Estimates from a network trained on simulations for real and hypothetical materials (not simulated directly).

Cs3RbMg2I9 (P1, no. 1) by ML-r2SCAN shifted to the HSE06 gap => photovoltaic efficiency limit of a 0.5 μm film from direct optical transitions 14.5 %